Mn4CoZnGa2 (R-3m), (0001) surface by ML-DFT (r2SCAN) => WF 4.1 eV
Ge2Sb2RuN3(100) (#217) by ML-DFT (r2SCAN) => WF 4.7 eV
Dy5V6S7(001) (#123) by ML-vdW-DF3-opt2 => WF 2.9 eV
Co2Pt3(100) (#2) by ML-DFT (r2SCAN) => WF 5.1 eV